* Cr2Pd6Rh (Fmmm): ML-DFT (r2SCAN) formation energy with spin-orbit coupling -0.13 eV/atom